Estimated by a model fitted to DFT

rhombohedral Bi2Se3 (0001) on orthorhombic BaCu2S2 (101) by ML-estimated r2SCAN+rVV10 → separation work 0.46 J/m^2
cubic Al (111) on tetragonal Ba4Sb2O (001) by ML-estimated r2SCAN+rVV10 (remark: this method failed a lab check: work of separation) → separation work 0.94 J/m^2
tetragonal TiH2 (112) on hexagonal Mg (10-11) by ML-estimated r2SCAN+rVV10 → separation work 1.47 J/m^2
lithiophosphate-type Li3PO4 (110) with an Al3Sc (111) overlayer by ML-estimated r2SCAN+rVV10 (remark: this method failed a lab check: a work of adhesion's change between two substrates) → ideal work of separation (W_sep) 0.61 J/m^2
cubic K3OI (110) on triclinic HfZrO4 (001) [baddeleyite (001)] by ML-estimated r2SCAN+rVV10 → separation work 0.4 J/m^2
P-421c Pd4S(100) on R-3m Sb(0001) by ML-estimated r2SCAN+rVV10 → separation work 2 J/m^2
hexagonal Er (0001) on rhombohedral MoS2 (0001) by ML-estimated r2SCAN+rVV10 (remark: this method failed a lab check: work of separation) → separation work 2.03 J/m^2
Fd-3m MgCu2(100) on Fm-3m Cs2PtCl6(100) by ML-estimated r2SCAN+rVV10 (remark: this method failed a lab check: work of separation) → separation work 0.3 J/m^2